Surrogate-model predictions

compound  functional  remark  ideal work of separation [J/m^2]
Fd-3m ZnRh2O4(100) on Fm-3m CsF(100)  ML-estimated r2SCAN+rVV10  -  1.1
Pmmn Cu3Ge(001) on I-42d CdSiAs2(110)  ML-estimated r2SCAN+rVV10  this method failed a lab check: work of separation  1.4
MnPt (101) (P4/mmm) on AgScO2 (0001) (R-3m)  ML-estimated r2SCAN+rVV10  this method failed a lab check: work of separation  1.8
ScRh3 (110) (Pm-3m) on Cu2ZnGeS4 (110) (I-42m)  ML-estimated r2SCAN+rVV10  this method failed a lab check: work of separation  2.8